Estimates, from a fitted model

compound | ML-estimated bandgap [electron-volts]
As4 Ru1: 0.31
Na1 Se8 Ti3 Tl3: 0.70
PbZr₀.₁₇Ti₀.₈₃O₃: 3.7
K3 O8 Sb3: 3.5
RbCs2BiCl6: 3.3
CsTi₀.₁W₁.₉O₆: 3.1
YCu2.28Ag0.72Te3: 0.46
Zn₀.₉Hg₀.₁S: 2.9
Cs1 Er1 O3 Zn1: 4.5
B2 Nb1 Rb1 S6: 2.1
ordered Ba₀.₂₅Sr₀.₇₅S: 4.0
CaZrO₀.₃₇S₂.₆₃: 2.4
Cs₀.₃K₀.₇H: 4.7
Li0.95Ag0.05InSe2: 2.5
MnC₆F₀.₅Cl₀.₅As₄O: 2.4
N2 O1 Zr2: 2.9